Surrogate-model predictions

crystal & theory & remark & work of separation [J/m²] \\
\hline
MoSi2-type TaNi2 (112)/trigonal SiTe2 (0001) & surrogate r2SCAN+rVV10 & - & 2.77 \\
monoclinic Lu2WO6 (100)/rhombohedral InF3 (01-12) & surrogate r2SCAN+rVV10 & - & 1.8 \\
cubic YPt3 (100)/tetragonal SrS2 (112) & surrogate r2SCAN+rVV10 & this method failed a lab check: work of separation & 1.8 \\
cubic SrPd2 (100)/orthorhombic RuAs2 (101) & surrogate r2SCAN+rVV10 & this method failed a lab check: work of separation & 2.29 \\
P63/mcm Zr5Si3(0001) on P63/mcm Hf5Si3(0001) & surrogate r2SCAN+rVV10 & - & 4.66 \\
fcc Rh (111)/hexagonal La (0001) & surrogate r2SCAN+rVV10 & - & 4.37 \\
Cmcm CaAg(111) on Fm-3m Na2S(111) & surrogate r2SCAN+rVV10 & this method failed a lab check: work of separation & 0.54 \\
hcp Os (0001)/cubic OsSi (100) & surrogate r2SCAN+rVV10 & this method failed a lab check: work of separation & 5.08 \\
C15 HfMo2 (110)/cubic Nb3Ge (100) & surrogate r2SCAN+rVV10 & - & 4.78 \\
C2/m NbTe2(20-1) on P63/mmc Hf(0001) & surrogate r2SCAN+rVV10 & - & 2.12 \\
Na (110) in contact with TiAl-terminated Ti3AlC (111) & surrogate r2SCAN+rVV10 & this method has passed no lab check, and failed one on pairs that react & 1.21 \\
hexagonal MnAs (10-11)/cubic Nb3Sn (111) & surrogate r2SCAN+rVV10 & - & 2.94 \\
hexagonal Mg (0001)/cubic K2SiF6 (111) & surrogate r2SCAN+rVV10 & this method failed a lab check: work of separation & 0.06 \\
P63/mmc Nb2AlC(0001) on Pm-3m TiIr3(110) & surrogate r2SCAN+rVV10 & - & 6.25 \\
Pnma PtSi(101) on P4/mmm FePt(100) & surrogate r2SCAN+rVV10 & - & 3.89 \\
orthorhombic antiperovskite Sr3SiO (010)/orthorhombic GeAsSe (001) & surrogate r2SCAN+rVV10 & - & 0.75 \\
hexagonal VB2 (10-12)/cubic ZnS (100) & surrogate r2SCAN+rVV10 & this method failed a lab check: work of separation & 2.07 \\
cubic ScB12 (110)/pyrochlore Ca2Ta2O7 (110) & surrogate r2SCAN+rVV10 & this method failed a lab check: work of separation & 1.7 \\
cubic PdCu3 (100)/antiperovskite Sr3BiN (100) & surrogate r2SCAN+rVV10 & this method failed a lab check: work of separation & 1.36 \\
hexagonal NbB2 (0001)/fcc Cu (100) & surrogate r2SCAN+rVV10 & - & 4.16 \\
Fm-3m Au(111) on P21/m PbTi3O7(001) & surrogate r2SCAN+rVV10 & this method failed a lab check: work of separation & 0.66 \\
cubic HoTl (111)/hexagonal ZrB2 (10-11) & surrogate r2SCAN+rVV10 & - & 2.57 \\
fluorite-type PtIn2 (111)/L12 ScRh3 (110) & surrogate r2SCAN+rVV10 & - & 3.17 \\
bcc Ta (100)/C49 ZrSi2 (001) & surrogate r2SCAN+rVV10 & - & 3.89 \\